Estimates, from a fitted model

For each compound: ML-estimated elastic constant C11 [GPa]; ML-estimated thermal conductivity k [W m⁻¹ K⁻¹]; ML-estimated characteristic Debye temperature [K]; ML-estimated volume per atom [Å³]
LaTi15ZnGa9Ru4: 210 5.7 370 16.36
HoCu2B2C: 270 20 395 11.39
CrSn: 130 4.7 316 18.08
LuCo2B2N: 360 19 454 10.18
Hf0.67Mn2.33: 190 7.0 357 14.14
CoAlCu2: 210 58 449 12.03
SiB2Au5: 180 23 181 14.43
GdTe2: 100 15 203 29.3
Fe2.925Ca0.0745Ba0.0065Mg0.069Al1.9Si3O12: 300 4.3 713 9.59
Sr(HO)2: 90 8 337 11.96
Li3Co3HgF14: 100 1.9 335 11.49
Ni3CoSb2O9: 290 6.5 511 10.56
NaRuI4: 27 0.9 113 35.2
Rb2ZrH6 (space group Fm-3m): 42 2.4 272 16.04
Fe2.88Ni0.12Si: 230 16 475 11.36
MgW2: 290 29 326 17.12